Surrogate-model predictions

Within estimated r2SCAN+rVV10, a film of YPd₃(110) on Ti₉Se₂(010) is found to have a work of separation of 2.93 J/m². Within estimated r2SCAN+rVV10, a film of TaB(010) on SnF₄(001) (remark: this method failed a lab check: work of separation) is found to have a work of separation of 2.32 J/m². Fe(110) on Mo2C(101) (ζ-Fe2N structure) was studied in estimated r2SCAN+rVV10 (remark: this method has passed no lab check, and failed one on pairs that react), where its work of separation equals 4.35 J/m². Ti(0001)/ζ-Fe2N-type Mo₂C(111) was studied in estimated r2SCAN+rVV10 (remark: this method has passed no lab check, and failed one on pairs that react), where its work of separation equals 4.9 J/m². Within estimated r2SCAN+rVV10, Pm-3m YZn(110) on R-3c Al2O3(01-12) (remark: this method failed a lab check: work of separation) is found to have a work of separation of 1.52 J/m². Within estimated r2SCAN+rVV10, P4/mbm V3B2(201) on Pm-3m ScPt3(100) is found to have a work of separation of 4.76 J/m². Cd(0001)/anti-anatase-type Mo₂N(100) was studied in estimated r2SCAN+rVV10 (remark: this method has passed no lab check, and failed one on pairs that react), where its work of separation equals 1.84 J/m². Within estimated r2SCAN+rVV10, a film of HoRh(110) on CuAl₂(110) is found to have a work of separation of 2.92 J/m². Within estimated r2SCAN+rVV10, a film of CuAu(110) on hexagonal YSi₂(101̄1) is found to have a work of separation of 2.46 J/m². Within estimated r2SCAN+rVV10, I41/amd TiO2(112) on P-31m CaSb2O6(10-12) is found to have a work of separation of 1.31 J/m². a film of TiAl₃(001) on Cu₂S(101) was studied in estimated r2SCAN+rVV10 (remark: this method failed a lab check: work of separation), where its work of separation equals 2.6 J/m². P21/m V2O5(001) on P-62m CaAgAs(0001) was studied in estimated r2SCAN+rVV10, where its work of separation equals 1.56 J/m². Within estimated r2SCAN+rVV10, a film of LaPd₃(110) on Sc₂S₃(001) (remark: this method failed a lab check: work of separation) is found to have a work of separation of 1.74 J/m². Within estimated r2SCAN+rVV10, a film of CoSn(202̄1) on Cu(111) is found to have a work of separation of 2.57 J/m². Within estimated r2SCAN+rVV10, a film of Nb₃B₂(100) on Tc(101̄1) is found to have a work of separation of 5.38 J/m². Within estimated r2SCAN+rVV10, a film of monoclinic MoO₂(101̄) on Mo₅Ge₃(101) is found to have a work of separation of 2.53 J/m². P42/mnm MnO2(100) on P21/c As2S3(010) was studied in estimated r2SCAN+rVV10, where its work of separation equals 0.51 J/m². a film of Ta(100) on PtSe₂(0001) was studied in estimated r2SCAN+rVV10, where its work of separation equals 2.77 J/m². C2/c Bi2Ti4O11(201) on R-3m MgAl2Se4(0001) was studied in estimated r2SCAN+rVV10, where its work of separation equals 0.26 J/m². a film of TaB₂(0001) on AuZn(110) was studied in estimated r2SCAN+rVV10, where its work of separation equals 3.85 J/m². Within estimated r2SCAN+rVV10, a film of NiGe(101) on CaIn₂P₂(0001) (remark: this method failed a lab check: work of separation) is found to have a work of separation of 2.19 J/m². Within estimated r2SCAN+rVV10, a film of Cs(110) on Ta₂Se₃(101̄) is found to have a work of separation of 0.79 J/m². Pnma GeS(001) on R-3m RbLuSe2(0001) was studied in estimated r2SCAN+rVV10, where its work of separation equals 0.34 J/m². Within estimated r2SCAN+rVV10, a film of monoclinic MoO₂(100) on BaZnO₂(0001) (remark: this method failed a lab check: work of separation) is found to have a work of separation of 1.55 J/m². Within estimated r2SCAN+rVV10, a film of TiAl(001) on Mo₂C(111) is found to have a work of separation of 4.83 J/m². Within estimated r2SCAN+rVV10, a film of SrMg(111) on TaN(101̄0) (P6̄m2) is found to have a work of separation of 1.84 J/m². Within estimated r2SCAN+rVV10, I4/mmm TiGa3(001) on P4/mmm NbIr(100) is found to have a work of separation of 4.36 J/m². Within estimated r2SCAN+rVV10, a film of Ni₃S₂(101̄1) on MoSe₂(0001) (remark: this method failed a lab check: work of separation) is found to have a work of separation of 0.48 J/m². Within estimated r2SCAN+rVV10, a film of Cd(0001) on ZnTe(111)A (remark: this method failed a lab check: work of separation) is found to have a work of separation of 0.47 J/m². Within estimated r2SCAN+rVV10, Pm-3m PrB6(111) on Cmcm ScGe(001) is found to have a work of separation of 1.68 J/m². Within estimated r2SCAN+rVV10, I4/mmm NbGa3(001) on I4/mmm BaO2(001) (remark: this method failed a lab check: work of separation) is found to have a work of separation of 3.6 J/m². Within estimated r2SCAN+rVV10, a film of Nb₅Si₃(101) on Nb₅Te₄(100) is found to have a work of separation of 1.72 J/m².